These calculated values have been blurred a little, so none is exact.

The approximate DFT-r2SCAN result for the migration barrier (within the (0 0 1) plane) of S migration by the interstitial mechanism in SiC (P63mc, 4H, charge 0) is about 2.05 eV.
Checked the approximate DFT-r2SCAN migration barrier (within the (0 0 1) plane) for In_i diffusion in rhombohedral yttrium oxyfluoride (R-3m, No. 166, triply positive) (remark: r2SCAN's barrier changed by +0.36 eV from the smaller supercell to the larger, so it may not be converged in the cell's size; In r2SCAN the search met a form with two or more host atoms on other elements' sites, 3.2 eV under the path's top; The lowest form's or the saddle's largest moves, in the smaller cell and then in HSE06, add up to over 0.8 Å, so HSE06's value is less sure) and got 3.5 eV.
According to approximate DFT-r2SCAN, the migration barrier (in all three dimensions) for P_i diffusion in corundum aluminum oxide (R-3c, No. 167, singly negative) equals about 1.46 eV.
Within the approximate DFT-HSE06 approximation, the migration barrier (in all three dimensions) for Li_i diffusion in zinc-blende gallium antimonide (F-43m, No. 216, singly positive) takes the value about 0.25 eV.
Within approximate DFT-r2SCAN, the migration barrier (in all three dimensions) for Be migration by the interstitial mechanism in GaAs (F-43m, zinc-blende, charge +2) comes to about 0.73 eV.
[approximate DFT-HSE06] The migration barrier (along [0 1 0]) for N migration by the vacancy mechanism in ZrO2 (P21/c, monoclinic, on O's site, paired with a vacancy of O, charge -1) is about 2.5 eV.
Within the approximate DFT-r2SCAN approximation, the migration barrier (along [0 0 1]) for Co_i diffusion in orthorhombic disilicon dinitride oxide (Cmc21, No. 36, singly positive, unpaired electrons: 2) takes the value about 0.40 eV.
Turning to Be migration by the interstitial mechanism in BN (F-43m, zinc-blende, charge +2), the approximate DFT-HSE06 migration barrier (in all three dimensions) amounts to about 2.12 eV.
For reference, the approximate DFT-r2SCAN migration barrier (in all three dimensions) for N_i diffusion in zinc-blende gallium arsenide (F-43m, No. 216, singly negative) is 1.30 eV.
Entry for diffusion of the S_As-V_As complex in zinc-blende gallium arsenide (F-43m, No. 216, doubly positive) (remark: The guest and the vacancy have formal charges of one sign, so they may repel, and be kept together only by the definition): approximate DFT-r2SCAN migration barrier (in all three dimensions) = 2.16 eV.
